Machine-learning estimates, not calculations

Compound & Theory & Remark & Ideal work of separation [J/m^2] \\
\hline
La2O2Te(103) [I4/mmm]/BaCu4S3(011) [Cmcm] interface & surrogate r2SCAN+rVV10 & - & 1.1 \\
SrTl(110) [Pm-3m]/SrZrO3(110) [Pm-3m] interface & surrogate r2SCAN+rVV10 & this method failed a lab check: work of separation & 1.44 \\
Ir2Si(001) [Pnma]/CuAlS2(101) [I-42d] interface & surrogate r2SCAN+rVV10 & this method failed a lab check: work of separation & 1.64 \\
Hf(0001) on NaTaO3(001) (orthorhombic perovskite structure) & surrogate r2SCAN+rVV10 & this method failed a lab check: a work of adhesion's change between two substrates & 2.39 \\
Ti3B4(001) [Immm]/WSi2(001) [I4/mmm] interface & surrogate r2SCAN+rVV10 & - & 3.76 \\
Fm-3m Na2S(110) on I4/mmm Sr2TiO4(001) & surrogate r2SCAN+rVV10 & - & 0.59 \\
HfC(100) [Fm-3m]/Pm(0001) [P6_3/mmc] interface & surrogate r2SCAN+rVV10 & - & 2.37 \\
Ti2Se(110) [Pnnm]/Ac(111) [Fm-3m] interface & surrogate r2SCAN+rVV10 & - & 2.15 \\
NbAs(001) [I4_1md]/YRh2(111) [Fd-3m] interface & surrogate r2SCAN+rVV10 & - & 3.31 \\
Ta2GaC(0001) [P6_3/mmc]/ZrRh3(111) [Pm-3m] interface & surrogate r2SCAN+rVV10 & - & 5.41 \\
MgPd(110) [Pm-3m]/Ca4As2O(001) [I4/mmm] interface & surrogate r2SCAN+rVV10 & this method failed a lab check: work of separation & 1.28 \\
HoTl(110) [Pm-3m]/ZrW2(110) [Fd-3m] interface & surrogate r2SCAN+rVV10 & - & 3.47 \\
BP(110) [F-43m]/SnO2(100) [P4_2/mnm] interface & surrogate r2SCAN+rVV10 & - & 3.63 \\
Ge(111) [Fd-3m]/BaAgP(0001) [P6_3/mmc] interface & surrogate r2SCAN+rVV10 & - & 0.9 \\
YAg(110) [Pm-3m]/ThNi2(10-11) [P6/mmm] interface & surrogate r2SCAN+rVV10 & - & 2.57 \\
Au(111)/berlinite-type GaPO4(01−12) interface & surrogate r2SCAN+rVV10 & this method failed a lab check: a work of adhesion's change between two substrates & 0.36 \\
Al(111) [Fm-3m]/ThNi2(10-11) [P6/mmm] interface & surrogate r2SCAN+rVV10 & - & 2.94 \\
Si3Ge(112) [P-4m2] [diamond structure (110)]/LaAlO3(11-20) [R-3c] interface & surrogate r2SCAN+rVV10 & - & 1.85 \\
HoMg(100) [Pm-3m]/LaCu2(10-11) [P6/mmm] interface & surrogate r2SCAN+rVV10 & - & 2.16 \\
TbZn(111) [Pm-3m]/ScS(100) [Fm-3m] interface & surrogate r2SCAN+rVV10 & - & 1.58 \\
InTe(110) [Fm-3m]/TaTe2(20-1) [C2/m] interface & surrogate r2SCAN+rVV10 & - & 0.42 \\
Cu2CdGeTe4(001) [I-42m]/LaCuOS(001) [P4/nmm] interface & surrogate r2SCAN+rVV10 & - & 0.9 \\
MoO2(101) [P4_2/mnm]/KDyS2(10-14) [R-3m] interface & surrogate r2SCAN+rVV10 & this method failed a lab check: work of separation & 0.99 \\
Sb(0001)/orthorhombic perovskite-type NaTaO3(010) interface & surrogate r2SCAN+rVV10 & this method failed a lab check: a work of adhesion's change between two substrates & 0.31 \\